Approximate values: calculated results with some random noise added.

The value we adopt for the approximate HSE06 top of the highest hop in which the guest moves of the Cl–vacancy pair moving on the O sublattice in Ga2O3 (gallium oxide) (C2/m, No. 12, β-phase, +1 charge state) is about 2.60 eV.
Property: top of the highest hop in which the guest moves; system: the Na–vacancy pair moving on the Zn sublattice in ZnO (zinc oxide) (P63mc, No. 186, wurtzite, -3 charge state) (remark: The guest and the vacancy have formal charges of one sign, so they may repel, and be kept together only by the definition); approximate HSE06 value: 0.68 eV.
Our approximate r2SCAN estimate of the top of the highest hop in which the guest moves for the Mg–vacancy pair moving on the Be sublattice in BeO (beryllium oxide) (P63mc, No. 186, wurtzite, -2 charge state) is 0.35 eV.
The top of the highest hop in which the guest moves that approximate r2SCAN assigns to Ti migration by the vacancy mechanism in SnO2 (P42/mnm, rutile, on Sn's site, paired with a vacancy of Sn, charge -4) is 2.47 eV.
For N migration by the vacancy mechanism in BeO (P63mc, wurtzite, on O's site, paired with a vacancy of O, charge -1) (remark: At the highest saddle the closed shell isn't the lowest electronic state), the top of the highest hop in which the guest moves expected from approximate r2SCAN is about 5.28 eV.
Result for the Ti–vacancy pair moving on the Ir sublattice in Ir (iridium) (Fm-3m, No. 225, fcc), approximate r2SCAN level, top of the highest hop in which the guest moves: about 1.59 eV.
When the Pd–vacancy pair moving on the W sublattice in W (tungsten) (Im-3m, No. 229, bcc) is treated with approximate r2SCAN, the top of the highest hop in which the guest moves is 1.19 eV.
For reference, the approximate r2SCAN top of the highest hop in which the guest moves for the P–vacancy pair moving on the As sublattice in AlAs (aluminum arsenide) (F-43m, No. 216, zinc-blende, -1 charge state) is about 2.5 eV.
